# A fitted model's guesses

formula & space group & method & c-axis hole effective mass [m_0] \\
\hline
RuRb₂Cl₂F₄ & Fmmm & ML-r²SCAN & 5 \\
C$_{12}$H$_{12}$MgO$_6$ & No. 82 & ML-r²SCAN+rVV10 & 9 \\
Rb$_2$CaNiF$_6$ (rubidium calcium nickel fluoride) & No. 123 & ML-r²SCAN+U & 13 \\
FrBi(MoO$_4$)$_2$ & No. 82 & ML-r²SCAN & 8 \\
K$_2$RhAlO$_4$ (potassium rhodium aluminum oxide) & No. 164 & ML-r²SCAN+U & 7 \\
Ca$_2$PN$_3$ & No. 63 & ML-r²SCAN & 0.9 \\
MgCo$_2$S$_4$ (magnesium cobalt sulfide) & No. 137 & ML-r²SCAN+U & 5 \\
SrSn$_3$I$_8$ (strontium tin iodide) & No. 166 & ML-r²SCAN+rVV10 & 1.8 \\
SnGe$_2$SSe$_2$ & No. 36 & ML-r²SCAN+rVV10 & 0.8 \\
KBCl$_4$ & No. 121 & ML-r²SCAN & 6 \\
BaFeRhO$_6$ (barium iron rhodium oxide) & No. 149 & ML-r²SCAN+U & 20 \\
Cs2KOBr & P4/mmm & ML-r²SCAN+rVV10 & 2.6 \\
KLi$_2$LaSb$_2$ (potassium lithium lanthanum antimonide) & No. 164 & ML-r²SCAN+rVV10 & 0.6 \\
KTlCa$_2$Cl$_6$ (potassium thallium calcium chloride) & No. 146 & ML-r²SCAN+rVV10 & 6 \\
Li$_8$CaTl$_8$Hg$_7$S$_{16}$ & No. 12 & ML-r²SCAN & 0.8 \\
RbCaTaS$_4$ (rubidium calcium tantalum sulfide) & No. 11 & ML-r²SCAN+rVV10 & 4 \\
C6H18ClN3O7Se & P31c & ML-r²SCAN+rVV10 & 12 \\
OsOCl$_4$ & No. 2 & ML-r²SCAN+rVV10 & 6 \\
YIn3Ag2Te3S4 & Pmn21 & ML-r²SCAN+rVV10 & 2.1 \\
C$_5$H$_6$N$_2$ZnO$_6$ & No. 2 & ML-r²SCAN+U+rVV10 & 5 \\
NaZn2AlO4 & Pmn21 & ML-r²SCAN & 4 \\
YLi$_2$O$_4$ (yttrium lithium oxide) & No. 15 & ML-r²SCAN & 2.7 \\
PuOF & No. 129 & ML-r²SCAN & 26 \\
BaAg2V4Se12 & P4/nbm & ML-r²SCAN & 1.8 \\
K$_2$LiLaSb$_2$ (potassium lithium lanthanum antimonide) & No. 72 & ML-r²SCAN+rVV10 & 0.5 \\
KCeNiS$_3$ (potassium cerium nickel sulfide) & No. 63 & ML-r²SCAN+rVV10 & 8 \\
PbLuCuS$_3$ (lead lutetium copper sulfide) & No. 63 & ML-r²SCAN & 1.7 \\
Rb$_2$GeAs$_2$ & No. 72 & ML-r²SCAN+rVV10 & 0.5 \\
GeVO4 & Cmmm & ML-r²SCAN+U & 3 \\
Na$_2$LiBr$_3$ (sodium lithium bromide) & No. 62 & ML-r²SCAN+rVV10 & 4 \\
HfSnSe$_4$ (hafnium tin selenide) & No. 88 & ML-r²SCAN & 0.8 \\
Ca$_5$Nb$_2$CuGe$_2$Ir$_2$O$_{18}$ & No. 2 & ML-r²SCAN & 4 \\